According to ML-DFT (r2SCAN), C₁₂H₂₆Cl₂O₁₀ (space group P-1) has a r²SCAN bandgap excluding SOC of 5.66 eV.

At the ML-DFT (r2SCAN) level, Ba5Au2O8 (space group Pc) shows a r²SCAN bandgap excluding SOC of 1.95 eV.

According to ML-DFT (r2SCAN), YBiV₂O₈ (space group I-4) has a r²SCAN bandgap excluding SOC of 2.74 eV.

At the ML-DFT (r2SCAN) level, Rb2PdBi2 (space group Cmcm) shows a r²SCAN bandgap excluding SOC of 0.69 eV.

At the ML-DFT (r2SCAN) level, Ca₂₆MgF₅₄ (space group Fm-3m) shows a r²SCAN bandgap excluding SOC of 7.58 eV.

According to ML-DFT (r2SCAN), La₅O₄(TiO₃)₂Br₃ (space group C2/m) has a r²SCAN bandgap excluding SOC of 3.49 eV.

At the ML-DFT (r2SCAN) level, Hf₄Ga₃FeCu₄O₁₆ (space group P-1) shows a r²SCAN bandgap excluding SOC of 1.03 eV.

According to ML-DFT (r2SCAN), KHgScCl₆ (space group P312) has a r²SCAN bandgap excluding SOC of 3.25 eV.

According to ML-DFT (r2SCAN), NaBeN₂H₅F₄ (space group Pna2₁) has a r²SCAN bandgap excluding SOC of 6.41 eV.

At the ML-DFT (r2SCAN) level, ClISn (space group C2) shows a r²SCAN bandgap excluding SOC of 2.35 eV.

According to ML-DFT (r2SCAN), Ba2Be2HfO6 (space group R-3m) has a r²SCAN bandgap excluding SOC of 4.54 eV.

According to ML-DFT (r2SCAN), BaSnNb₂O₈ (space group C2/m) has a r²SCAN bandgap excluding SOC of 4.79 eV.

At the ML-DFT (r2SCAN) level, Na₃BiSc₂S₆ (space group C2/m) shows a r²SCAN bandgap excluding SOC of 2.57 eV.

According to ML-DFT (r2SCAN), Cs₄Li₃FrH₈ (space group R-3m) has a r²SCAN bandgap excluding SOC of 3.05 eV.

According to ML-DFT (r2SCAN), K₂NiSe₂ (space group Cmcm) has a r²SCAN bandgap excluding SOC of 0.72 eV.

At the ML-DFT (r2SCAN) level, Li₄Be(NH₂)₆ (space group Fdd2) shows a r²SCAN bandgap excluding SOC of 3.47 eV.